Neither calculated nor measured, every value below is a machine-learned model's estimate of what the named method would find. Some random noise has been added.

The predicted neutral-pair binding energy (positive when the pair is more stable than its separate neutral parts) for one Cd atom in place of a host Ge atom adjacent to the Pt_i defect in Ge (Fd-3m), using ML-HSE06, is 1.4 eV.
Here the complex binding energy (sum of the two neutral formation energies minus that of the neutral pair) for one B atom adsorbed on the sheet adjacent to the Pt adatom in monolayer MoS2 is given by ML-HSE06 as 2.6 eV.
With the ML-HSE06 functional, the pairwise binding energy for the nearest-neighbour pair of a single As atom replacing Si and substitutional Pd on the Hf site in HfSiO4 (remark: all defects neutral) works out to about 5.9 eV.
For the relaxed work of adhesion of the Rh(111)/rock salt-type MgO(110) interface after the addition of B at a coverage of 0.75 ML (remark: this method failed a lab check: a work of adhesion's change between two substrates), ML-r2SCAN+rVV10 yields 2.81 J/m2.
The ML-HSE06 prediction for the neutral-interstitial binding energy of one O atom in an interstitial position trapped by a vacancy decorated with two Te on adjacent substitutional sites in Si (Fd-3m) is 2.69 eV.
What does ML-r2SCAN give for the bulk-to-interface segregation energy of Te substituting for Si at the buried interface of YIn-covered Si(111) (remark: an idealized interface)? -2.97 eV.
